{"compound": "CaTm2O4", "space_group": "Pnma", "method": "ML-r2SCAN", "maximum longitudinal phonon frequency at the Gamma point [cm^-1]": 654}
{"compound": "Ti2Ge3SiF18", "space_group": "P-1", "method": "ML-r2SCAN", "maximum longitudinal phonon frequency at the Gamma point [cm^-1]": 846}
{"compound": "CoMn2F6", "space_group": "P42/mnm, no. 136", "method": "ML-r²SCAN+U", "maximum longitudinal phonon frequency at the Gamma point [cm^-1]": 503}
{"compound": "MgCuP2O7", "space_group": "C2, no. 5", "method": "ML-r2SCAN", "maximum longitudinal phonon frequency at the Gamma point [cm^-1]": 1253}
{"compound": "BaTbAgSe3", "space_group": "C2/m", "method": "ML-r²SCAN+rVV10", "maximum longitudinal phonon frequency at the Gamma point [cm^-1]": 203}
{"compound": "SrSe3", "space_group": "Pc, no. 7", "method": "ML-r²SCAN+rVV10", "maximum longitudinal phonon frequency at the Gamma point [cm^-1]": 253}
{"compound": "YH6P3O12", "space_group": "R3c, no. 161", "method": "ML-r2SCAN", "maximum longitudinal phonon frequency at the Gamma point [cm^-1]": 3474}
{"compound": "Y2Li3CsS5", "space_group": "Cmcm, no. 63", "method": "ML-r2SCAN", "maximum longitudinal phonon frequency at the Gamma point [cm^-1]": 456}